CaCuCO$_{3}$F$_{2}$ in R3, no. 146 by ML-r2SCAN and HSE06 -> static permittivity 8.3
Be2B2PN5 in C2 by ML-r²SCAN -> static permittivity 8.5
Sr3Ga2O6 in I4/mmm by ML-r²SCAN -> static permittivity 15.3
copper iron vanadium oxide (CuFe$_{2}$V$_{3}$O$_{12}$) in P-1, no. 2 by ML-r2SCAN, with HSE06's ε∞ -> static permittivity 15.1
TiGeO4 in Pmmm by ML-r²SCAN -> static permittivity 80
In$_{5}$As$_{3}$S$_{3}$ in Pmm2, no. 25 by ML-r2SCAN and r2SCAN+rVV10 -> static permittivity 12.4
strontium silver hafnium sulfide (SrAg$_{2}$HfS$_{4}$) in I222, no. 23 by ML-r2SCAN and r2SCAN+rVV10 -> static permittivity 13.9
Ba$_{24}$Sr$_{7}$B$_{2}$Pb$_{2}$O$_{36}$ in P3$_{1}$, no. 144 by ML-HSE06 -> static permittivity 27.3
SnY$_{4}$Si$_{2}$O$_{9}$F$_{6}$ in Cmcm, no. 63 by ML-r²SCAN -> static permittivity 9.6
Sr6Rh5O15 in R32 by ML-r²SCAN -> static permittivity 18.3
Gd3BO6 in Cmc21 by ML-r2SCAN, with HSE06's ε∞ -> static permittivity 14.6
MgHfN2 in I41/amd by ML-r²SCAN -> static permittivity 42.0
magnesium vanadium oxide (Mg$_{8}$V$_{5}$O$_{16}$) in P-1, no. 2 by ML-r²SCAN -> static permittivity 13.9
strontium nickel fluoride (SrNiF$_{6}$) in P-1, no. 2 by ML-r2SCAN and HSE06 -> static permittivity 8.2
sodium cerium neptunium sulfide (Na$_{3}$Ce$_{2}$NpS$_{6}$) in C2/m, no. 12 by ML-r2SCAN and PBEsol+U -> static permittivity 14.5
ordered Rb$_{1.5}$K$_{0.5}$NpSe$_{3}$ in C2/m, no. 12 by ML-r2SCAN+rVV10 -> static permittivity 10.2